{"compound": "Cu3Sc2AlO6", "space_group": "P6_322", "method": "ML-r2SCANh", "remark": "without LO-TO splitting", "maximum zone-center phonon frequency (no LO-TO splitting) [cm-1]": 779}
{"compound": "Hf3Ni4Si4", "space_group": "Immm", "method": "ML-r²SCAN", "formation energy [eV atom⁻¹]": -0.86}
{"compound": "Nd3ScBi5", "space_group": "P6_3/mcm", "method": "ML-r²SCAN", "formation energy [eV atom⁻¹]": -0.95}
{"compound": "CePtP3", "space_group": "I4mm", "method": "ML-r²SCAN", "unscreened plasma frequency [eV]": 2.59}
{"compound": "CsNaRu2O8", "space_group": "C2/m", "system": "vacancy-mediated Na self-diffusion, ion charge: 2, path: the easiest", "method": "ML-r2SCAN on a learned potential's paths", "activation energy for migration [eV]": 0.84}
{"compound": "Co5Ni3Al18", "space_group": "Cm", "method": "ML-r²SCAN", "unscreened plasma frequency [eV]": 3.14}
{"compound": "TiRh4Al5", "space_group": "P4/mmm", "method": "ML-r²SCAN", "formation energy [eV atom⁻¹]": -1.01}
{"compound": "CePbGeS4", "space_group": "P-1", "method": "ML-HSE06", "predicted energy gap [eV]": 2.06}
{"compound": "BiSb3O6", "space_group": "Pca2_1", "method": "ML-r²SCAN", "electronic part of the relative permittivity (ε_el)": 5.22}
{"compound": "Hg0.375Cd0.625S0.3125Te0.6875/Hg0.5Mg0.5S0.125Se0.125Te0.75 on CdTe(001)", "method": "ML-HSE06 with spin–orbit coupling", "remark": "this method failed a lab check", "electron barrier from Hg0.375Cd0.625S0.3125Te0.6875 into Hg0.5Mg0.5S0.125Se0.125Te0.75 [eV]": 0.36}
{"compound": "Sr3EuGe12O16", "space_group": "P-6", "method": "ML-r²SCAN", "predicted energy gap [eV]": 0.26}
{"compound": "AgCrZrS4", "space_group": "P2", "system": "substitutional Nb on the Zr site, in the growth that favours it most", "method": "ML-r2SCAN+rVV10 with HSE06 band edges", "remark": "further charges may be stable", "ΔH_f (E_F = E_VBM + E_g/2) [eV]": 0.82}
{"compound": "β-In0.25Ga1.75O3/β-Al1.25Ga0.75O3 on β-In0.25Ga1.75O3(010)", "method": "an ML model of a dielectric-dependent hybrid with spin–orbit coupling", "remark": "this method failed a lab check", "hole barrier from β-In0.25Ga1.75O3 into β-Al1.25Ga0.75O3 [eV]": 0.01}
{"compound": "Cu3NiTe8", "space_group": "R-3", "system": "(0001) surface", "method": "ML-vdW-DF3-opt2", "vacuum work function [eV]": 4.88}
{"compound": "ZnGaAsS", "space_group": "R3m", "system": "neutral As vacancy, As-rich", "method": "ML-r2SCAN+rVV10", "E_f [eV]": 3.57}
{"compound": "HfMo2 on InGaP2(110)", "method": "ML-r²SCAN", "specific interface energy γ_i [J m⁻²]": 0.09}
{"compound": "Ni3ZnC2", "space_group": "P6_3/mmc", "system": "(10-10) face", "method": "ML-r²SCAN", "adsorption energy E_ads of O at the r2SCAN level [eV]": -0.14}
{"compound": "P4/mmm TaRu(111) on I4/m Ti5Te4(110)", "method": "ML-r2SCAN+rVV10", "remark": "this method failed a lab check", "work of separation (WoS) [J m⁻²]": 2.37}
{"compound": "MgP2", "space_group": "Pnnm", "method": "ML-HSE06", "electronic part of the relative permittivity (ε_el)": 7.11}
{"compound": "CoSbTe", "space_group": "P2_13", "method": "ML-r2SCAN and PBEsol+U", "electronic part of the relative permittivity (ε_el)": 30.1}
{"compound": "Ti3La", "space_group": "Pm-3n", "system": "(111) face", "method": "ML-r²SCAN", "vacuum work function [eV]": 3.04}
{"compound": "RbMo26Bi4", "space_group": "P4/mmm", "method": "ML-r²SCAN", "bulk modulus K [GPa]": 98}
{"compound": "In (001) (I4/mmm) on top of CuScO2 (10-10) (P6_3/mmc)", "method": "ML-r2SCAN+rVV10", "remark": "this method failed a lab check", "work of separation (WoS) [J m⁻²]": 0.58}
{"compound": "TaN (110)/monolayer BiOI junction", "method": "ML-r2SCAN+rVV10", "unrelaxed separation energy per unit area [J m⁻²]": 1.20}
{"compound": "MoN (10-10) (P6_3mc) on top of HgCdO2 (010) (C2/m)", "method": "ML-r2SCAN+rVV10 with HSE06 band edges", "remark": "this method failed a lab check", "E_c − E_F at the interface [eV]": -0.07}
{"compound": "Ta2Se/monolayer HfSe2 junction", "method": "ML-r2SCAN+rVV10 with HSE06 band edges", "remark": "this method failed a lab check", "E_c − E_F at the interface [eV]": 0.18}
{"compound": "CaSr3O4", "space_group": "Cmmm", "system": "O monovacancy", "method": "ML-DD-RSH-CAM", "remark": "further charges may be stable", "(+/0) thermodynamic transition level above the valence band edge [eV]": 4.98}
{"compound": "TlZn3O4", "space_group": "I-42m", "method": "ML-r²SCAN", "mean linear CTE at room temperature [×10⁻⁶ K⁻¹]": 6.7}
{"compound": "Sr18NiTi6Mg2O36", "space_group": "Fmmm", "method": "ML-r²SCAN", "remark": "without LO-TO splitting", "maximum zone-center phonon frequency (no LO-TO splitting) [cm-1]": 806}
{"compound": "Rb3Tl2F9", "space_group": "R-3c", "system": "(10-11) face, from the bulk band edges", "method": "ML-r2SCAN+rVV10", "valence band maximum below the vacuum level [eV]": 8.21}
{"compound": "GaSBrF2", "space_group": "Cm", "method": "ML-r2SCAN+rVV10", "predicted energy gap [eV]": 2.17}
{"compound": "amorphous Ge79Al21 oxynitride with 35% N", "method": "ML-r²SCAN", "remark": "a learned potential made the glass", "predicted bandgap with tail states [eV]": 2.74}